ML-r2SCAN on a learned potential's paths gives oxygen vacancy (Va_O) diffusion in C6H4CuN6O4 (C2/m, monoclinic) (ion charge: -2, path: the easiest) a migration energy ΔEm of 0.95 eV.

ML-r2SCAN on a learned potential's paths predicts that La migration by the interstitial mechanism in La3LuO6 (R-3) (charge: 3, path: the easiest) has a migration energy ΔEm of 1.21 eV.

ML-r2SCAN on a learned potential's paths gives tin vacancy (Va_Sn) diffusion in calcium tin sulfide (Ca4SnS5) (I4/mmm, tetragonal) (ion charge: 1, path: the easiest) a migration energy ΔEm of 1.52 eV.

ML-HSE06 on a learned potential's paths predicts that K migration by the interstitial mechanism in BaKScSe3 (Cmcm) (charge: 1, path: the easiest) has a migration energy ΔEm of 0.23 eV.

ML-HSE06 on a learned potential's paths gives Te migration by the vacancy mechanism in Cu2HfTe2Se (C2/m) (charge: 1, path: the easiest) a migration energy ΔEm of 1.46 eV.

ML-r2SCAN on a learned potential's paths predicts that fluorine vacancy (Va_F) diffusion in silver vanadium fluoride (AgV2F7) (P-1, triclinic) (ion charge: -1, path: the easiest) has a migration energy ΔEm of 0.26 eV.

ML-r2SCAN on a learned potential's paths predicts that Nb migration by the vacancy mechanism in Nb3Ge (P63/mmc) (path: the easiest) has a migration energy ΔEm of 0.77 eV.

ML-HSE06 on a learned potential's paths gives calcium vacancy (Va_Ca) diffusion in Ca5(NbO4)3F (P6_3/m, hexagonal) (ion charge: 2, path: the easiest) a migration energy ΔEm of 1.06 eV.

ML-r2SCAN on a learned potential's paths predicts that interstitial germanium (Ge_i) diffusion in calcium cobalt zinc germanide (CaCo2ZnGe2) (P-3m1, trigonal) (path: the easiest) has a migration energy ΔEm of 0.54 eV.

ML-r2SCAN on a learned potential's paths gives C migration by the vacancy mechanism in TiC2 (P6/mmm) (path: the easiest) a migration energy ΔEm of 1.19 eV.

ML-r2SCAN on a learned potential's paths predicts that copper vacancy (Va_Cu) diffusion in Mg-In-Ga-Cu compound Mg3InGa2Cu3 (Fm-3m, cubic) (path: the easiest) has a migration energy ΔEm of 1.14 eV.

ML-r2SCAN on a learned potential's paths gives interstitial sulfur (S_i) diffusion in gallium sulfide (Ga2S3) (R-3c, rhombohedral) (path: the easiest) a migration energy ΔEm of 0.41 eV.

ML-HSE06 on a learned potential's paths gives interstitial tellurium (Te_i) diffusion in bismuth scandium telluride (BiScTe3) (P2/m, monoclinic) (path: the easiest) a migration energy ΔEm of 0.33 eV.

ML-r2SCAN on a learned potential's paths predicts that I migration by the interstitial mechanism in TlI (Pnnm) (path: the easiest) has a migration energy ΔEm of 0.18 eV.

ML-r2SCAN on a learned potential's paths predicts that carbon vacancy (Va_C) diffusion in C10H18N4O6 (P-1, triclinic) (ion charge: 3, path: the easiest) has a migration energy ΔEm of 1.11 eV.

ML-r2SCAN on a learned potential's paths gives Ga migration by the vacancy mechanism in PdInGa4 (I4/mcm) (path: the easiest) a migration energy ΔEm of 0.42 eV.

ML-HSE06 on a learned potential's paths gives copper vacancy (Va_Cu) diffusion in copper titanium oxide (Cu2Ti7O16) (R-3, rhombohedral) (ion charge: 2, path: the easiest) a migration energy ΔEm of 1.23 eV.

ML-r2SCAN+U on a learned potential's paths gives oxygen vacancy (Va_O) diffusion in barium nickel oxide (BaNi4O8) (R-3m, rhombohedral) (ion charge: -2, path: the easiest) a migration energy ΔEm of 1.45 eV.

ML-HSE06 on a learned potential's paths predicts that lanthanum vacancy (Va_La) diffusion in LaCoTeS6 (P312, trigonal) (ion charge: 3, path: the easiest) has a migration energy ΔEm of 1.72 eV.

ML-r2SCAN on a learned potential's paths gives Ir migration by the vacancy mechanism in YMgIr4 (F-43m) (path: the easiest) a migration energy ΔEm of 1.86 eV.

ML-r2SCAN on a learned potential's paths predicts that Bi migration by the vacancy mechanism in Bi3SbO7 (P-1) (charge: 2, path: the easiest) has a migration energy ΔEm of 1.75 eV.

ML-HSE06 on a learned potential's paths gives Al migration by the vacancy mechanism in Mg2Al2O5 (Ima2) (charge: 2, path: the easiest) a migration energy ΔEm of 1.51 eV.

ML-r2SCAN on a learned potential's paths gives P migration by the interstitial mechanism in Zr2SbP (P63/mmc) (path: the easiest) a migration energy ΔEm of 1.40 eV.

ML-HSE06 on a learned potential's paths predicts that interstitial boron (B_i) diffusion in Rb4Ge3B6O17 (Cc, monoclinic) (ion charge: 1, path: the easiest) has a migration energy ΔEm of 0.96 eV.